Surrogate-model predictions for possibly hypothetical materials (not simulated directly):

When Ba$_{3}$Be$_{2}$Ge$_{3}$ in Cmcm is calculated with ML-r²SCAN, the C$_{abs}$/V of a small sphere in water (700–1350 nm) is 3.98 μm²/μm³. When Y$_{2}$Ni$_{2}$Ge in Cmmm is calculated with ML-r²SCAN, the C$_{abs}$/V of a small sphere in water (700–1350 nm) is 5.72 μm²/μm³. When AuGeGaAl in Pmmm is calculated with ML-r²SCAN, the C$_{abs}$/V of a small sphere in water (700–1350 nm) is 2.36 μm²/μm³. We ran ML-r²SCAN+rVV10 on Ca$_{2}$FeGe in R3m and found that its C$_{abs}$/V of a small sphere in water (700–1350 nm) is 8.8 μm²/μm³. When Fe$_{7}$SnAs$_{2}$Te$_{2}$ in I4/mmm is calculated with ML-r²SCAN, the C$_{abs}$/V of a small sphere in water (700–1350 nm) is 4.58 μm²/μm³. When Hg$_{2}$TeSe in Cmmm is calculated with ML-r²SCAN+rVV10, the C$_{abs}$/V of a small sphere in water (700–1350 nm) is 2.54 μm²/μm³. We ran ML-r²SCAN on Nd$_{4}$AlNi$_{2}$Pd$_{3}$ in Immm and found that its C$_{abs}$/V of a small sphere in water (700–1350 nm) is 5.22 μm²/μm³. When MnPt in Pnma is calculated with ML-r²SCAN, the C$_{abs}$/V of a small sphere in water (700–1350 nm) is 3.21 μm²/μm³. When LaAgAu$_{4}$Cd$_{2}$ in R$\bar{3}$m is calculated with ML-r²SCAN, the C$_{abs}$/V of a small sphere in water (700–1350 nm) is 3.54 μm²/μm³. We ran ML-r²SCAN on Mn$_{3}$Ni$_{2}$RhP$_{3}$ in Amm2 and found that its C$_{abs}$/V of a small sphere in water (700–1350 nm) is 4.69 μm²/μm³. We ran ML-r²SCAN on V$_{5}$GaC$_{2}$ in Immm and found that its C$_{abs}$/V of a small sphere in water (700–1350 nm) is 4.29 μm²/μm³. We ran ML-r²SCAN on ErSi$_{12}$ in Fm$\bar{3}$m and found that its C$_{abs}$/V of a small sphere in water (700–1350 nm) is 4.81 μm²/μm³. When Hf7Fe16NiGe3 in R-3m is calculated with ML-r²SCAN, the C$_{abs}$/V of a small sphere in water (700–1350 nm) is 3.98 μm²/μm³. When Y$_{2}$Pt$_{3}$AgGa$_{4}$ in P$\bar{4}$m2 is calculated with ML-r²SCAN, the C$_{abs}$/V of a small sphere in water (700–1350 nm) is 4.65 μm²/μm³. We ran ML-r²SCAN on K$_{6}$BaLa$_{3}$As$_{8}$ in Ibam and found that its C$_{abs}$/V of a small sphere in water (700–1350 nm) is 2.65 μm²/μm³. We ran ML-r²SCAN on Hf$_{3}$NbSi$_{2}$N$_{2}$ in P3m1 and found that its C$_{abs}$/V of a small sphere in water (700–1350 nm) is 4.69 μm²/μm³. We ran ML-r²SCAN on Sc6TiP2 in Pmm2 and found that its C$_{abs}$/V of a small sphere in water (700–1350 nm) is 5.66 μm²/μm³. When Mg$_{5}$Ag$_{6}$Zn in Cmmm is calculated with ML-r²SCAN, the C$_{abs}$/V of a small sphere in water (700–1350 nm) is 2.76 μm²/μm³. When Nb2CuIr2 in P4/mbm is calculated with ML-r²SCAN, the C$_{abs}$/V of a small sphere in water (700–1350 nm) is 4.65 μm²/μm³. When Ti$_{2}$Co$_{2}$AuAl$_{5}$ in C2/m is calculated with ML-r²SCAN, the C$_{abs}$/V of a small sphere in water (700–1350 nm) is 4.67 μm²/μm³. We ran ML-r²SCAN on V$_{4}$ReOsW$_{4}$ in F$\bar{4}$3m and found that its C$_{abs}$/V of a small sphere in water (700–1350 nm) is 3.52 μm²/μm³. We ran ML-r²SCAN on Zr$_{24}$Zn$_{2}$In$_{7}$Sn$_{2}$Mo in P31m and found that its C$_{abs}$/V of a small sphere in water (700–1350 nm) is 4.80 μm²/μm³. When WAsNi$_{2}$ in I$\bar{4}$m2 is calculated with ML-r²SCAN, the C$_{abs}$/V of a small sphere in water (700–1350 nm) is 4.10 μm²/μm³. We ran ML-r²SCAN+rVV10 on Er4IrPtSe2 in Pm and found that its C$_{abs}$/V of a small sphere in water (700–1350 nm) is 9.9 μm²/μm³.